Crystal, Symmetry, System, Functional, Remark, Result
amorphous Sn53Ga25Na22 oxide, -, -, ML-r2SCAN+rVV10, a learned potential made the glass, material density 5.64 g/cm^3
SrAuAl, Pnma, "Au–Al antisite pair, charge: 0", ML-r2SCAN, -, E_f (close antisite pair) 0.56 eV
NbTi5C4, C2/m, (11-2) slab, ML-PBEsol, -, work function 3.89 eV
amorphous B86Cr14, -, -, ML-r2SCAN, a learned potential made the glass; the modulus is about 15% above a fully relaxed glass's, Young's modulus (Y) 253 GPa
YGG (yttrium gallium garnet), -, -, ML-HSE06+D3, -, high-frequency dielectric constant ε_∞ 3.64
Th5Ni2Bi6Cl6O34, P4/mmm, -, ML-r2SCAN+U+rVV10, -, hole effective mass m_p* 3.6 mₑ
MgTa3N4, Pm-3m, -, ML-r2SCAN, -, formation energy from the elements -1.10 eV/atom
Fe13Co3, Amm2, (001) surface, ML-RPBE, -, O adsorption energy (RPBE) -0.71 eV
TiAl12Fe6O29, P-3c1, -, ML-r2SCAN, -, compression modulus 232 GPa
C30H40CoN6, P-1, "(001) surface, from the bulk band edges", ML-HSE06, -, ionization potential (IP) 4.96 eV
amorphous Zn55Ga24Si17In4 oxide, -, -, ML-r2SCAN+rVV10, a learned potential made the glass, Young's modulus (Y) 90 GPa
beta-Sr2GeN2, -, -, ML-r2SCAN, -, predicted energy band gap 0.00 eV
Cs2LiInBr6, R-3m, -, ML-r2SCAN+rVV10, -, hole effective mass m_p* 2.09 mₑ
β-Ga2O3(-201) contacted by PtGa2, -, -, ML-r2SCAN, -, interface energy E_int 1.20 J/m²
amorphous Te63S27Ni10, -, -, ML-r2SCAN+rVV10, a learned potential made the glass, material density 5.02 g/cm^3
V15H10AgN5O4, P21, -, ML-r2SCAN+rVV10, -, predicted energy band gap 0.00 eV
Ge(SeO3)2, P21/c, Cl on O's site, ML-r2SCAN with HSE06 band edges, further charges may be stable, (0/+) level relative to the valence band maximum 2.83 eV
amorphous Hf0.64Sc0.28Zr0.08O0.74N0.74, -, -, ML-r2SCAN+rVV10, a learned potential made the glass, material density 8.12 g/cm^3
Mn2Pd3Pt7, Fmmm, (110) slab, ML-r2SCAN, -, γ_surf 1.86 J/m²
ordered Zn3Sb1.5As0.5, P3m1, (0001) slab, ML-r2SCAN+rVV10, -, γ_surf 0.45 J/m²
Mg2VGa3, Cmcm, -, ML-r2SCAN, -, shear modulus μ 48.6 GPa
ZnAu2F8, P21/c, point defect N_F, ML-r2SCAN with HSE06 band edges, further charges may be stable, (−/0) level relative to the valence band maximum 3.36 eV
amorphous Ge68B20Nb12, -, -, ML-r2SCAN, a learned potential made the glass; the modulus is about 15% above a fully relaxed glass's, Young's modulus (Y) 97 GPa
K3Ho2Br9, R-3c, at 300 K, ML-r2SCAN+rVV10, -, k_L (no isotope scattering) 0.315 W/(m·K)
GaN(0001) contacted by Nb3Ga, -, -, ML-r2SCAN with HSE06 band edges, this method failed a lab check, n-type barrier height 0.68 eV
tetragonal CaGeN2(101)/cubic C(111) heterojunction, -, -, ML-r2SCAN+rVV10 with HSE06 band edges, -, VBM of CaGeN2 relative to C 0.46 eV
amorphous S11Ti20Te54Se15, -, -, ML-r2SCAN+D3, a learned potential made the glass, predicted electronic gap not counting tail states 1.12 eV
O-terminated diamond(111) contacted by Re3B, -, -, ML-r2SCAN with HSE06 band edges, this method failed a lab check, n-type barrier height 3.27 eV
amorphous Fe84B13Ta3, -, -, ML-r2SCAN, a learned potential made the glass, material density 7.93 g/cm^3
cubic Na(100)/orthorhombic LaAsTe(101) contact, -, -, ML-r2SCAN+rVV10 with HSE06 band edges, this method failed a lab check, n-type barrier height -0.09 eV
cubic AlAs(110)/orthorhombic GeAsSe(001) heterojunction, -, -, ML-r2SCAN+rVV10 with HSE06 band edges, -, VBM of AlAs relative to GeAsSe 0.46 eV
HfMo2 on ZnO(0001), -, -, ML-r2SCAN with HSE06 band edges, this method failed a lab check, n-type barrier height -0.28 eV